The numbers that follow are not calculations or measurements: all are machine-learned estimates of what the specified method would give. Some random noise has been added.

For the Ir(111)/YTaO4(010) (M′-fergusonite structure) boundary decorated with 1.4e15 atoms/cm² of N (remark: this method failed a lab check: a work of adhesion's change between two substrates), we find the ML-estimated r2SCAN+rVV10 work of adhesion (energy per area to part the interface into relaxed surfaces, leaving the impurity where the energy is lower) to be about 0.2 J/m2.
If ML-estimated r2SCAN+rVV10 is used for the RuAl(110)/MoC(10-10) (tungsten carbide structure) interface with 1.4e15 B atoms per square centimetre (remark: this method has passed no lab check, and failed one on pairs that react), the resulting relaxed film-substrate work of separation is 4.5 J/m2.
With exchange and correlation described by ML-estimated r2SCAN, the separation energy per unit area (after relaxation, impurity kept on the side that minimizes the energy) for the Sr(001)/Ti-ended TiB2(0001) (aluminium diboride structure) junction incorporating Cr at a dose of 9.0e14 cm^-2 (remark: not checked against measurements) is 1.79 J/m².
Question: For the Sb(0001)-on-MnP-type NiSi(011) interface carrying N at 4.0 atoms per nm² (remark: not checked against measurements), what is the separation energy per unit area (after relaxation, impurity kept on the side that minimizes the energy) in ML-estimated r2SCAN? Answer: 0.8 J/m2.
For the Al(001)/Mg-ended cubic perovskite-type KMgF3(001) stack with C at a coverage of 0.60 ML between the layers (remark: this method failed a lab check: a work of adhesion's change between two substrates), the interfacial work of separation at the ML-estimated r2SCAN+rVV10 level of theory is 0.7 J/m2.
As for a film of Ni(111) on α-silicon nitride-type Si3N4(0001) with Mn at a dose of 1.3e15 cm^-2 at the interface (remark: this method failed its lab check), the relaxed separation energy per unit area with ML-estimated r2SCAN+rVV10 comes out at 2.9 J/m².
This section concerns Pb(111) bonded to HfGeO4(112) (scheelite structure) with 11.7 atoms of Cl per square nanometre in between (remark: not checked against measurements), whose work of separation (relaxed, with the impurity staying on whichever surface gives the lower energy) in ML-estimated r2SCAN is about 0.4 J/m².
Next is an interface holding 6.6e14 S atoms per square centimetre between Ni(111) and tetragonal zirconia-type ZrO2(101) (remark: not checked against measurements), where ML-estimated r2SCAN puts the work of separation after relaxation at 0.1 J/m2.
Within ML-estimated r2SCAN+rVV10, the work of separation after relaxation for the interface between Pt(111) and LiCl(110) (rock salt structure) containing N at 11.0 atoms per nm² (remark: this method failed a lab check: a work of adhesion's change between two substrates) comes to 0.1 J/m2.
For an overlayer of Rh(111) on rock salt-type MgO(110) with 7.2 H atoms per square nanometre at the buried interface (remark: this method failed a lab check: a work of adhesion's change between two substrates), the ML-estimated r2SCAN+rVV10 work of separation is 1.67 J/m2.
When Ag(001)/rutile-type MgF2(100) with 6.0 Al atoms per square nanometre between film and substrate (remark: this method failed a lab check: a work of adhesion's change between two substrates) is treated with ML-estimated r2SCAN+rVV10, the relaxed separation energy per unit area is 0.5 J/m2.
The ML-estimated r2SCAN+rVV10 number for the film-substrate work of separation (including relaxation, with the impurity remaining on the surface where it is more stable) of an interface holding C at a dose of 9.4e14 cm^-2 between Sn(100) and TaN(001) (rock salt structure) (remark: this method has passed no lab check, and failed one on pairs that react) is about 1.20 J/m².
For the Li(110)/α-silicon nitride-type Si3N4(0001) interface with 8.7 atoms of O per square nanometre (remark: not checked against measurements), the ML-estimated r2SCAN work of separation (relaxed separated slabs minus the joined interface, per unit area, with the impurity on its preferred side) is 0.4 J/m².
